A fitted model's guesses for possibly hypothetical materials

ML-r2SCAN gives BCa3O3P [P63/mmc] (remark: without LO-TO splitting) an ω_max(Γ) of 1289 cm^-1. ML-r2SCAN+rVV10 predicts that Ge2Mg5Te2 [Cmce] (remark: without LO-TO splitting) has an ω_max(Γ) of 314 cm^-1. ML-r2SCANh gives CsPb(BF4)Cl2 [P-4m2] (remark: without LO-TO splitting) an ω_max(Γ) of 1077 cm^-1. ML-r2SCAN+U predicts that silver manganese oxide (AgMn3O8) [C2/m] (remark: without LO-TO splitting) has an ω_max(Γ) of 845 cm^-1. ML-r2SCAN+rVV10 gives sulfoapatite Ba10O24P6S (remark: without LO-TO splitting) an ω_max(Γ) of 1097 cm^-1. ML-r2SCAN predicts that Ga2Li2O9RbY3 [P2/c] (remark: without LO-TO splitting) has an ω_max(Γ) of 763 cm^-1. ML-r2SCAN gives Ca6GdN4S2 [C2/c] (remark: without LO-TO splitting) an ω_max(Γ) of 544 cm^-1. ML-r2SCAN gives IrGa3 [P42/mnm] (remark: without LO-TO splitting) an ω_max(Γ) of 297 cm^-1. ML-r2SCAN gives CuO8P2Sr2 [P-1] (remark: without LO-TO splitting) an ω_max(Γ) of 1128 cm^-1. ML-r2SCAN+rVV10 gives AsInTe [Pnma] (remark: without LO-TO splitting) an ω_max(Γ) of 234 cm^-1. ML-r2SCAN+rVV10 gives CdIn2S4 (cadmium indium sulfide) [I-4] (remark: without LO-TO splitting) an ω_max(Γ) of 327 cm^-1. ML-r2SCAN predicts that intermetallic Mg2CoNiIr2 [Cmcm] (remark: without LO-TO splitting) has an ω_max(Γ) of 326 cm^-1.